Crystal, Space group, Case, Theory, Remark, Result
β-PbF2(111) covered by orthorhombic antiperovskite Sr3SiO(100), -, -, ML-r²SCAN+rVV10, this method failed a lab check, work of separation 1.09 J m⁻²
Mg2Sc5, "C2/m, monoclinic", -, ML-r²SCAN, -, formation energy 0.03 eV/atom
Re-terminated ReB2(0001)–Zr(0001) interface, -, -, ML-r²SCAN+rVV10, this method failed a lab check, work of separation 4.81 J m⁻²
Bi5La3O12, "I2_13, cubic", -, ML-r²SCAN+U and HSE06, -, total (electronic + ionic) dielectric constant 24.4
Rb3Sb2Br9, "P-3m1, trigonal", -, ML-r²SCAN+rVV10, -, mh 0.77 m_e
amorphous Ta35Zr27Pb23Si15 oxide, -, -, ML-r²SCAN with HSE06's shift, a learned potential made the glass; this method failed a lab check, predicted optical band gap Eg from the Tauc plot 4.41 eV
Ru3CdZn3KBr2F22, "P2_1/c, monoclinic", -, ML-HSE06, -, predicted band gap Eg 2.12 eV
ZrZnLi6F12, "I4_1/amd, tetragonal", -, ML-r²SCAN, -, predicted band gap Eg 6.65 eV
amorphous TiO2-GeO2-Al2O3 (molar ratio 85.1:12.3:2.6), -, -, ML-r²SCAN, a learned potential made the glass, low-frequency dielectric constant 24.8
amorphous Zn51B37Ge12 oxide, -, -, ML-r²SCAN with HSE06's shift, a learned potential made the glass; this method failed a lab check, predicted optical band gap Eg from the Tauc plot 3.96 eV
I-42m NiSi3P4(100) on Pm-3m PbTiO3(100), -, -, ML-r²SCAN+rVV10 with HSE06 band edges, -, Ev(film) - Ev(substrate) 1.49 eV
AgIn2MnSe4, Pnn2, -, ML-HSE06, -, predicted band gap Eg 0.00 eV
CrNi3Sb2K6O24, "P1, triclinic", -, ML-r²SCAN+U, -, formation energy -1.26 eV/atom
Ga2CuAgO4, "P-6m2, hexagonal", "Cu_Ag center, under the most favorable growth conditions for the defect", ML-r²SCAN with HSE06 band edges, further charges may be stable, formation energy with the Fermi level at midgap -0.06 eV
BaAgZnO3, P1, (211) surface, ML-r²SCAN, -, valence band maximum below the vacuum level 4.55 eV
amorphous S73Si27, -, -, an ML model of a learned potential, -, density ρ 1.79 g/cm3